## Zr₂Cr₂Ga₂Cu₂S₁₁ [P-1]
ML-DFT-r2SCAN results
predicted E_gap: 0.51 eV

## Si10Po3Se2S15 [P21], Po vacancy
ML-r2SCAN+rVV10 with HSE06 band edges results
remark: further charges may be stable
(0/−) charge transition level above the VBM: 2.05 eV

## BaCaV4N8 [P-31m]
ML-DFT-r2SCAN results
high-frequency dielectric constant ε∞ (r2SCAN): 7.80

## 47ZrO₂-33TeO₂-20SiO₂ glass (mol%)
ML-DFT-r2SCAN results
remark: a learned potential made the glass
static k value: 15.2

## MgZn₂GeSe₆ [Cmc2₁]
ML-r2SCAN+rVV10 results
direction-averaged coefficient of linear thermal expansion (CLTE) at 300 K: 10.1 ppm/K

## Sc₂Cr₃O₁₂ [P-1], neutral Cr vacancy, Cr-rich regime
ML-DFT-r2SCAN results
E_f: 9.94 eV

## PrPd₂Co₃ [P6/mmm]
ML-DFT-r2SCAN results
room-temperature resistivity: 20.7 micro-ohm cm

## Mg₃FeO₄ [I4/mmm]
ML-DFT-HSE06 results
electronic dielectric constant: 3.48

## Lu₂MoO₆ [P2/c], pair of Lu_Mo and Mo_Lu antisite defects, charge: 0
ML-DFT-r2SCAN results
ΔE for site exchange of a nearby atom pair: 2.56 eV

## Ce4Y2Fe4Ni2Se3 [I4mm]
ML-DFT-r2SCAN results
formation enthalpy: -0.80 eV/atom

## Ga₅BiP₄ [Pmm2], pair of Ga_P and P_Ga antisite defects, charge: 0
ML-DFT-r2SCAN results
ΔE for site exchange of a nearby atom pair: 1.40 eV

## AlMo₃N₅ [P-1]
ML-r2SCAN, quasi-harmonic to first order results
r²SCAN orientation-averaged coefficient of linear thermal expansion at 300 K: 4.9 ppm/K

## Ag on AlN(0001)
ML-r2SCAN with HSE06 band edges results
remark: this method failed a lab check
Schottky barrier Φn: 2.10 eV

## TaS2 on InGaP2(110)
ML-DFT-r2SCAN results
interfacial energy σ: 0.44 J m-2

## PF₃ [Pnma], (011) facet
ML-r2SCAN+rVV10 results
IP: 7.91 eV

## Hf₄InC₂ [Cmcm], (023) facet
ML-DFT-r2SCAN results
WF: 3.66 eV